Estimated by a model fitted to DFT

[ML-predicted r2SCAN+rVV10] P21/m NbSe3(001) on Pa-3 CuS2(110): work of separation W_sep = 0.45 J m⁻²
[ML-predicted r2SCAN+rVV10] R-3m Bi2Te3(0001) on P63/mmc SrCuAs(0001): work of separation W_sep = 0.89 J m⁻²
[ML-predicted r2SCAN+rVV10] cubic Co2MnSi(110) deposited on tetragonal SrHCl(001) (remark: this method failed a lab check: work of separation): work of separation W_sep = 0.37 J m⁻²
[ML-predicted r2SCAN+rVV10] Fm-3m NaF(100) on P4/nmm LiOH(001): work of separation W_sep = 0.37 J m⁻²
[ML-predicted r2SCAN+rVV10] tetragonal BaNb4O6(001) deposited on hexagonal MoP(10-11): work of separation W_sep = 1.97 J m⁻²
[ML-predicted r2SCAN+rVV10] P63/mmc Ta4AlC3(0001) on P63/mcm Zr5Si3(0001): work of separation W_sep = 4.52 J m⁻²
[ML-predicted r2SCAN+rVV10] orthorhombic Pd3Te2(010) deposited on cubic Cu(111): work of separation W_sep = 2.18 J m⁻²
[ML-predicted r2SCAN+rVV10] hexagonal Hf5Ge3(10-10) deposited on cubic PrH2(110): work of separation W_sep = 2.25 J m⁻²
[ML-predicted r2SCAN+rVV10] I-42d CuGaSe2(101) on I41/amd NbBO4(100): work of separation W_sep = 0.37 J m⁻²
[ML-predicted r2SCAN+rVV10] orthorhombic Pd2B(010) deposited on cubic ZnSe(110) (remark: this method failed a lab check: work of separation): work of separation W_sep = 1.02 J m⁻²
[ML-predicted r2SCAN+rVV10] hexagonal ZrTe(10-10) deposited on trigonal Si3N4(10-10) (remark: this method failed a lab check: work of separation): work of separation W_sep = 0.75 J m⁻²
[ML-predicted r2SCAN+rVV10] cubic AgCl(100) deposited on orthorhombic GdScO3(001): work of separation W_sep = 0.98 J m⁻²
[ML-predicted r2SCAN+rVV10] Fm-3m ScB12(110) on F-43m GaP(110) (remark: this method failed a lab check: work of separation): work of separation W_sep = 2.47 J m⁻²
[ML-predicted r2SCAN+rVV10] Fm-3m KH(100) on P-3m1 Nd2O2S(0001): work of separation W_sep = 0.4 J m⁻²
[ML-predicted r2SCAN+rVV10] hexagonal LaGa2(10-12) deposited on cubic Fe(110): work of separation W_sep = 2.58 J m⁻²
[ML-predicted r2SCAN+rVV10] Ca-ended CaSnO3(010)/Ca(001) interface (remark: this method failed a lab check: a work of adhesion's change between two substrates): work of separation W_sep = 1.06 J m⁻²